Note: every value here is a machine-learned estimate of the named method's result; none was calculated or measured. Some random noise has been added.

Density functional theory with estimated HSE06 puts the sequential binding energy (energy with which the preformed neutral cluster holds one further neutral interstitial) for an interstitial Au atom held at a complex of one vacancy and two In on adjoining lattice sites in Si (Fd-3m) at about 4.02 eV.
Estimated r2SCAN+rVV10 | a film of Au(001) on CaWO4(001) (scheelite structure) with Ti at 1/4 monolayer coverage at the interface (remark: this method failed a lab check: a work of adhesion's change between two substrates) | relaxed work of separation (impurity left on the energetically preferred surface) | 1.0 J/m2
For the segregation energy (negative when the best interface site is more stable than a site inside the semiconductor) of amorphous Zr0.9Y0.1O1.95 on Si(001) with substitutional Mg at the interface (remark: an idealized interface; a learned potential made the glass), estimated r2SCAN yields -2.1 eV.
Estimated r2SCAN+rVV10 | the Os(0001)/δ-MoN-type MoN(0001) interface with Cl impurities at 1.2e15 cm⁻² (remark: this method has passed no lab check, and failed one on pairs that react) | impurity-modified work of separation | 1.86 J/m²
Here the stepwise interstitial binding energy for silicon containing an interstitial F atom attached to the vacancy-dopant cluster BV (remark: all defects neutral) is given by estimated HSE06 as about 3.1 eV.
Applied to the nearest-neighbour configuration of one B atom in an interstitial position and Pd occupying one Ge site in Ge, estimated HSE06 gives the pair binding energy (neutral charge states, negative if unbound) as 2.7 eV.
With estimated HSE06, the interstitial binding energy (relative to the existing neutral cluster and a distant neutral interstitial, positive if bound) for Si containing interstitial Mn attached to a cluster of one Sb substituted next to a vacancy is about 3.1 eV.
For a system consisting of La on the N sublattice and a single S atom replacing O on neighbouring sites in orthorhombic Si2N2O (remark: all defects neutral), the estimated HSE06 pairwise binding energy is 0.65 eV.
The table lists the estimated HSE06 pair binding energy (neutral charge states, negative if unbound) for Ge substituting for W and a single W vacancy side by side in WS2 (P63/mmc) as 0.33 eV.
System: the nearest-neighbour configuration of a single Ti vacancy and Pt on the Sr sublattice in SrTiO3; functional: estimated HSE06; neutral-pair binding energy (positive when the pair is more stable than its separate neutral parts): 3.8 eV.
For the Mn-on-Si substitution immediately neighbouring substitutional Re on the N site in orthorhombic Si2N2O, the estimated HSE06 neutral-pair binding energy is 2.8 eV.
